Machine-learning estimates for real and hypothetical materials (not calculations):

- AgGa3Fr2O6 (No. 84): ML-r2SCAN, quasi-harmonic to first order average linear CTE at 300 K (r2SCAN) 9.6 10⁻⁶/K
- La4Si3BRu4C4 (Amm2): ML-GGA-PBEsol bulk elastic modulus 143 GPa